Surrogate-model predictions for possibly hypothetical materials (not calculations):

Calculations on ScVAs2O8 in Cc, No. 9 with ML-r2SCAN+U yield a predicted gap slope with log volume of 0.66 eV.
Calculations on Ga3PtY4 in Pmm2, No. 25 with ML-r2SCAN meta-GGA yield a cohesive energy with spin-orbit coupling of 4.61 eV/atom.
With ML-r2SCAN meta-GGA, we obtain for Pd4Rh2Sr3 in C2/m, No. 12 an interband ε2 (1.25 eV) of 26.2.
Calculations on SbSiSe3 in R-3, No. 148 with ML-HSE06+D3 yield a density of 5.11 g/cm³.
Calculations on Er2Zn3Ge3 in C2/m with ML-r2SCAN meta-GGA yield an elastic constant (C11) of 147 GPa.
With ML-r2SCAN+rVV10 shifted to the HSE06 gap, we obtain for B12H18 in P-1, No. 2 a Abbe number of 32.3.
Calculations on GaIn2 in I4/mmm, No. 139 with ML-r2SCAN meta-GGA yield a unscreened plasma energy of free electrons of 10.03 eV.
Calculations on I4/mmm BaO2(001) on I-42d CuAlS2(101) with ML-r2SCAN+rVV10 yield an interface dipole of -1.43 eV.
Calculations on Ni21Sb16As2Ir3 in P2/m, No. 10 with ML-r2SCAN meta-GGA yield an elastic constant (C33) of 205 GPa.
Calculations on V2Sr2O7 in C2/m, No. 12 with ML-r2SCAN + spin-orbit coupling yield a r2SCAN gap with the coupling of 3.71 eV.
Calculations on RuTa2Sc in Immm, No. 71 with ML-r2SCAN meta-GGA yield a sunlight absorbed by an opaque piece of 41.3 %.
With ML-r2SCAN meta-GGA, we obtain for Pt40RuFe15 in P1, No. 1 a width of hyperbolic range of 0.000 eV.
With ML-r2SCAN meta-GGA, we obtain for MgPtNbO6 in P-31c an elastic constant (C11) of 289 GPa.
Calculations on CdYCsTe3 in Cmcm, No. 63 with ML-r2SCAN+rVV10 yield a density of 5.33 g/cm³.
Calculations on Pb4VRb3 in Pmmn, No. 59 with ML-HSE06 hybrid DFT yield a predicted least direct gap of 0.85 eV.
With ML-HSE06 hybrid DFT, we obtain for Ba2SbO2SI in P2_1/m, No. 11 a predicted least direct gap with spin-orbit coupling of 3.74 eV.